According to ML-HSE06+SOC, the In0.5Al0.1875Ga0.3125As/Mg0.3125Zn0.6875S heterojunction grown on GaAs(001) (remark: this method failed a lab check) has a hole barrier from the first layer into the second of 1.8 eV.
At the ML-HSE06+SOC level, Ge/Al0.125In0.875As0.8125P0.1875 on In0.875Al0.125As(001) (remark: this method failed a lab check) shows a hole barrier from the first layer into the second of 0.8 eV.
At the ML-HSE06+SOC level, the Cd0.8125Zn0.1875Se/GaSb heterojunction grown on InAs(001) (remark: this method failed a lab check) shows a hole barrier from the first layer into the second of -1.4 eV.
According to ML-HSE06+SOC, MgS/CdS on GaAs(001) (remark: this method failed a lab check) has a hole barrier from the first layer into the second of -1.0 eV.
At the ML-HSE06+SOC level, the GaSb0.875As0.125/GaSb0.125As0.875 heterojunction grown on GaAs(001) (remark: this method failed a lab check) shows a hole barrier from the first layer into the second of 0.8 eV.
According to ML-HSE06+SOC, In0.5Ga0.5As/In0.25Al0.75As0.75P0.25 on GaAs(001) (remark: this method failed a lab check) has a hole barrier from the first layer into the second of 0.6 eV.
According to ML-HSE06+SOC, the GaSb0.625As0.375/InP0.375As0.625 heterojunction grown on In0.6875Ga0.3125As(001) (remark: this method failed a lab check) has a hole barrier from the first layer into the second of 0.5 eV.
At the ML-HSE06+SOC level, the Al0.9375In0.0625N/Ga0.125Al0.875N heterojunction grown on Al0.25Ga0.75N(10−10) (remark: this method failed a lab check) shows a hole barrier from the first layer into the second of 0.0 eV.